Machine-learning estimates, not calculations

Fd-3m LaRh2(111) on Fdd2 PdF4(010) by ML-r2SCAN+rVV10 (remark: this method failed a lab check: work of separation) => interface separation energy 7 J/m2
hexagonal Nb3S4(10-10)/orthorhombic CaTi2O4(010) by ML-r2SCAN+rVV10 => interface separation energy 1.7 J/m2